crystal & functional & remark & electron barrier [eV] \\
\hline
Au₂Ga on top of SiGe (110) & ML-r2SCAN with HSE06 band edges & this method failed a lab check & 0.89 \\
LaPd5 on H-terminated diamond(111) & ML-r2SCAN with HSE06 band edges & this method failed a lab check & 3.80 \\
HfH2 on SiGe(001) & ML-r2SCAN with HSE06 band edges & this method failed a lab check & 0.49 \\
NbC on top of AlGaAs₂ (110) & ML-r2SCAN with HSE06 band edges & this method failed a lab check & 0.72 \\
LaIr₅ on top of β-Ga₂O₃ (001) & ML-r2SCAN with HSE06 band edges & this method failed a lab check & 0.37 \\
Ca₅Si₃ on top of 4H-SiC (0001̄) & ML-r2SCAN with HSE06 band edges & this method failed a lab check & 2.42 \\
ErPt₂ on top of diamond (111) & ML-r2SCAN with HSE06 band edges & this method failed a lab check; 4f levels left out & 4.15 \\
LaTe on top of Si (100), with segregated Sr & ML-r2SCAN with HSE06 band edges & this method failed a lab check & 0.39 \\
Mg₃La on top of Si (110), with segregated Sb & ML-r2SCAN with HSE06 band edges & this method failed a lab check & 0.34 \\
NbS on top of 3C-SiC (100) & ML-r2SCAN with HSE06 band edges & this method failed a lab check & 0.10 \\
YRh₅ on top of AlN (0001) & ML-r2SCAN with HSE06 band edges & this method failed a lab check & 3.04 \\
ScRu on Ga2AsSb(001) & ML-r2SCAN with HSE06 band edges & this method failed a lab check & -0.08 \\
V₃B₂ on top of GaN (0001̄) & ML-r2SCAN with HSE06 band edges & this method failed a lab check & 0.73 \\
VP on top of InGaP₂ (001) & ML-r2SCAN with HSE06 band edges & this method failed a lab check & 0.90 \\
Zr₃Au on top of InGaP₂ (110) & ML-r2SCAN with HSE06 band edges & this method failed a lab check & 0.79 \\
NbTe2 on InAlAs2(110) & ML-r2SCAN with HSE06 band edges & this method failed a lab check & 0.70 \\
Pt₃Sn on top of GaAs (100) & ML-r2SCAN with HSE06 band edges & this method failed a lab check & 0.68 \\
GdB₂ on top of 4H-SiC (0001) & ML-r2SCAN with HSE06 band edges & this method failed a lab check; 4f levels left out & 1.33 \\
LaTe on top of diamond (100) & ML-r2SCAN with HSE06 band edges & this method failed a lab check & 4.17 \\
Mo3Os on AlP(110) & ML-r2SCAN with HSE06 band edges & this method failed a lab check & 0.61 \\
SrVO3 on 3C-SiC(001) & ML-r2SCAN with HSE06 band edges & this method failed a lab check & 0.37 \\
LaRh₂ on top of Ge (111) & ML-r2SCAN with HSE06 band edges & this method failed a lab check & 0.52 \\
Nb3Sn on AlGaAs2(001) & ML-r2SCAN with HSE06 band edges & this method failed a lab check & 0.87 \\
MoB on top of GaN (101̄0) & ML-r2SCAN with HSE06 band edges & this method failed a lab check & 0.93 \\
ScPt on top of AlN (0001̄) & ML-r2SCAN with HSE06 band edges & this method failed a lab check & 2.29 \\
NbRh3 on Cd2SeTe(001) & ML-r2SCAN with HSE06 band edges & this method failed a lab check & 0.17 \\
Ru₂P on top of ZnO (0001) & ML-r2SCAN with HSE06 band edges & this method failed a lab check & -0.21 \\
Ni₂B on top of InGaP₂ (001) & ML-r2SCAN with HSE06 band edges & this method failed a lab check & 0.88 \\
V₅Si₃ on top of AlN (0001) & ML-r2SCAN with HSE06 band edges & this method failed a lab check & 2.40 \\
ReB₂ on top of β-Ga₂O₃ (2̄01) & ML-r2SCAN with HSE06 band edges & this method failed a lab check & -0.21 \\
BeCu on 6H-SiC(0001) & ML-r2SCAN with HSE06 band edges & this method failed a lab check & 1.10 \\
ScB2 on ZnSe(110) & ML-r2SCAN with HSE06 band edges & this method failed a lab check & 0.73 \\